About these data: all values are estimated by a machine-learned model of the named method and are neither calculated nor measured. Some random noise has been added.

The ML-HSE06 complex binding energy (sum of the two neutral formation energies minus that of the neutral pair) for substitutional Zr in the first coordination shell of an interstitial Hf atom in Si is about 1.6 eV.
The ML-r2SCAN value of the work of separation after relaxation for a film of Re(0001) on NbN(001) (rock salt structure) with 10.3 atoms/nm² of O at the interface (remark: not checked against measurements) is 1.33 J/m2.
Based on ML-HSE06, the binding energy (cost of moving the two defects far apart, all species neutral) for the 1NN complex of the B-on-Cd substitution with Br occupying one Te site in CdTe is estimated at 0.1 eV.
We consider Au(111) deposited over 6.9e14 atoms/cm² of O on Ta2Si(112) (CuAl2 structure) (remark: this method has passed no lab check, and failed one on pairs that react), for which the ML-r2SCAN+rVV10 work of adhesion (energy per area to part the interface into relaxed surfaces, leaving the impurity where the energy is lower) is about 1.1 J/m2.
Within ML-r2SCAN+rVV10, the interfacial work of separation for Co(0001) deposited over 7.1e14 C atoms per square centimetre on Mo2C(101) (ζ-Fe2N structure) (remark: this method has passed no lab check, and failed one on pairs that react) comes to about 3.5 J/m2.
In ML-HSE06, the binding energy (cost of moving the two defects far apart, all species neutral) associated with the nearest-neighbour configuration of one Sc atom adsorbed on the sheet and a single Na adatom in monolayer MoTe2 is about 1.48 eV.
For Si substituting for Ga with a single Al interstitial as its nearest neighbour in InGaAs2, we find the ML-HSE06 defect binding energy (pair and separate parts all uncharged, positive means bound) to be -0.3 eV.
